Surrogate-model predictions

Task: estimate the ML-estimated DFT-r2SCAN result for bromine interstitial migration in rutile GeO$_2$ (triply positive).
Answer: migration barrier 1.48 eV

Q: What does estimated DFT-HSE06 give for the C$_\text{O}$-Va$_\text{O}$ associate in hexagonal La$_2$O$_3$ in P$\bar{3}$m1?
A: The association energy for E$_F$ at midgap (energy cost of separating the pair) is -0.48 eV.

Q: What does surrogate DFT-HSE06 give for the Nb$_\text{Hf}$-O$_\text{Hf}$ associate in m-HfO$_2$?
A: The association energy for Nb$_\text{Hf}^{+1}$ + O$_\text{Hf}^{+1}$ ⇌ (Nb$_\text{Hf}$–O$_\text{Hf}$)$^{+2}$ (energy cost of separating the pair) is 0.18 eV.

Q: What does ML-DFT-HSE06 give for Be on Hf's site next to Zr on Hf's site in HfSiO4 in I41/amd?
A: The association energy for neutral defects (energy cost of separating the pair) is 0.17 eV.